Surrogate-model predictions

{"formula": "alpha-Al2O3", "case": "chromium in an interstitial position neighboring a missing oxygen atom", "xc": "surrogate HSE06", "E_bind for v_O^+ + Cr_i^+ ⇌ (v_O-Cr_i)^2+ (positive = bound) [eV]": 1.41}
{"formula": "monoclinic ZrO2", "sg": "P2_1/c", "case": "phosphorus substituting for oxygen neighboring chlorine substituting for oxygen", "xc": "ML-estimated HSE06", "E_bind for Fermi level at the host's own trapped hole's level (positive = bound) [eV]": -1.13}
{"formula": "4H-SiC", "case": "nitrogen in an interstitial position neighboring zinc substituting for silicon", "xc": "ML-estimated HSE06", "E_bind for Zn_Si^- + N_i^+ ⇌ (Zn_Si-N_i)^0 (positive = bound) [eV]": 2.07}
{"formula": "sphalerite (ZnS)", "case": "missing zinc atom neighboring carbon substituting for sulfur", "xc": "estimated HSE06", "E_bind for C_S^2+ + v_Zn^+ ⇌ (C_S-v_Zn)^3+ (positive = bound) [eV]": 3.05}
{"formula": "monoclinic ordered Hf0.5Zr0.5O2", "sg": "Pc", "case": "zinc substituting for zirconium neighboring rhenium substituting for zirconium, modeled as an ordered alloy", "xc": "ML-predicted HSE06", "E_bind for neutral pair from neutral constituents (positive = bound) [eV]": 5.05}
{"formula": "AlN", "case": "rhenium substituting for aluminum neighboring lanthanum substituting for aluminum", "xc": "ML-predicted HSE06", "E_bind for La_Al^0 + Re_Al^+ ⇌ (La_Al-Re_Al)^+ (positive = bound) [eV]": 0.32}
{"formula": "monoclinic HfO2", "sg": "P21/c", "case": "Sn on Hf's site next to interstitial H", "xc": "ML-predicted HSE06", "E_bind for EF at midgap (positive = bound) [eV]": 0.1}
{"formula": "GaN", "case": "yttrium substituting for gallium neighboring tin substituting for gallium", "xc": "estimated HSE06", "E_bind for EF at the VBM (positive = bound) [eV]": -0.03}